Surrogate-model predictions

{"formula": "Au(001)/CaSnO3(001)", "xc": "ML-r²SCAN+rVV10", "remark": "this method failed a lab check: a work of adhesion's change between two substrates", "work of separation [J/m²]": 1.05}
{"formula": "NiBr2(0001)/Ag2GeS3(100)", "xc": "ML-r²SCAN+rVV10", "work of separation [J/m²]": 0.26}
{"formula": "Pm-3m Sc3InN(100) on Pm-3m SrTl(100)", "xc": "ML-r²SCAN+rVV10", "work of separation [J/m²]": 1.88}
{"formula": "I4/mcm Mo2B(211) on P63/mmc Tc(0001)", "xc": "ML-r²SCAN+rVV10", "work of separation [J/m²]": 5.27}
{"formula": "PrH2(111)/tetragonal YSi2(001)", "xc": "ML-r²SCAN+rVV10", "work of separation [J/m²]": 1.61}
{"formula": "Pt(111)/Zr2Si(001)", "xc": "ML-r²SCAN+rVV10", "work of separation [J/m²]": 5.6}
{"formula": "ScPd3(111)/Ta(111)", "xc": "ML-r²SCAN+rVV10", "work of separation [J/m²]": 4.05}
{"formula": "Pd3Sn(110)/ZnSiAs2(110)", "xc": "ML-r²SCAN+rVV10", "remark": "this method failed a lab check: work of separation", "work of separation [J/m²]": 2.09}
{"formula": "Ni(111)/brookite-type TiO2(110)", "xc": "ML-r²SCAN+rVV10", "remark": "this method failed a lab check: a work of adhesion's change between two substrates", "work of separation [J/m²]": 1.11}
{"formula": "ZrSi2(010)/PtGe(001)", "xc": "ML-r²SCAN+rVV10", "work of separation [J/m²]": 2.87}
{"formula": "Al(110)/GeSb2Te4(0001)", "xc": "ML-r²SCAN+rVV10", "remark": "this method failed a lab check: work of separation", "work of separation [J/m²]": 0.56}
{"formula": "NbAu2(11-20)/Ir3Si(110)", "xc": "ML-r²SCAN+rVV10", "work of separation [J/m²]": 4.91}
{"formula": "LaMg(100)/ThO2(111)", "xc": "ML-r²SCAN+rVV10", "remark": "this method failed a lab check: work of separation", "work of separation [J/m²]": 1}
{"formula": "RbMnF3(100)/RbGeI3(100)", "xc": "ML-r²SCAN+rVV10", "work of separation [J/m²]": 0.39}
{"formula": "Hf5Te4(110)/BiFeO3(11-20)", "xc": "ML-r²SCAN+rVV10", "remark": "this method failed a lab check: work of separation", "work of separation [J/m²]": 1.73}
{"formula": "Pnnm OsSb2(010) on I4/mmm SnF4(001)", "xc": "ML-r²SCAN+rVV10", "work of separation [J/m²]": 0.3}